- amorphous SiO2-SrO (molar ratio 62:38): ML-HSE (remark: a learned potential made the glass) predicted bandgap with tail states 5.38 eV